According to ML-r2SCAN, the (101) surface of TaMnInSi2 (I4/mmm) has a work function of 4.44 eV.

At the ML-r2SCAN+rVV10 level, GeAsTe₂ (R3m) shows an average linear thermal expansivity at T = 300 K of 16.8 10⁻⁶/K.

According to ML-r2SCAN, the (110) surface of Ni5B (C2/m) has a work function of 4.64 eV.

At the ML-r2SCAN+rVV10 level, Cu₃Al₂Mg₃Li₁₀Se₁₄ (P1̄) shows an average LTC at 300 K excluding isotope scattering, from r2SCAN Boltzmann transport calculations of 1.71 W/(m K).

According to ML-r2SCAN, a dilute Zn impurity in alpha-aluminum has a solution energy relative to the elemental solute of 0.18 eV.

According to ML-r2SCAN, Mg4Ta3Au5 (P4/mmm) has a bulk modulus B of 120 GPa.

According to ML-r2SCAN+rVV10, Li₂HfCuTe₆ (I4₁/amd) has an estimated band gap of 0.00 eV.

According to ML-r2SCAN, AlRu₂C (R3̄m) has a shear modulus G of 115 GPa.

At the ML-r2SCAN level, amorphous iron-zirconium-boron alloy (75 at.% Fe, 9 at.% Zr and 16 at.% B) (remark: a learned potential made the glass) shows a ρ of 7.31 g/cm³.

At the ML-r2SCAN+D3 level, amorphous Ge20Si73S7 (remark: a learned potential made the glass) shows an estimated band gap excluding tail states of 1.63 eV.

At the ML-r2SCAN+rVV10 level, Na₇O₂Br₃ (I4/mmm) shows an effective mass of electrons of 0.36 mₑ.

According to ML-r2SCAN with hybrid band edges, the a-In₂O₃/InGaAs₂ insulator-semiconductor interface (remark: a learned potential made the glass; this method failed a lab check) has a conduction band offset (CBO, In₂O₃ minus InGaAs₂) of -0.59 eV.

At the ML-r2SCAN+rVV10 with HSE06 band edges level, TiO₂(101) [I4₁/amd] on Cs₂PtC₂(101̄0) shows a ΔEv (TiO₂ relative to Cs₂PtC₂) of -3.49 eV.

At the ML-r2SCAN with HSE06 band edges level, an oxygen interstitial (Oᵢ) in La₂BaO₄ (Fd3̄m) (at the chemical potential limit most favorable to the defect) (remark: further charges may be stable) shows a defect formation energy at mid-gap of 0.76 eV.

At the ML-r2SCAN with HSE06's shift level, a-Hf₂₁.₅Nb₁₀.₁O₆₈.₄ (remark: a learned potential made the glass; this method failed a lab check) shows an estimated band gap energy by the Tauc method of 4.34 eV.

At the ML-r2SCAN+rVV10 with HSE06 band edges level, the Hf(0001)–SiO₂(001) (α-cristobalite structure) interface shows an n-type Schottky barrier height of 2.70 eV.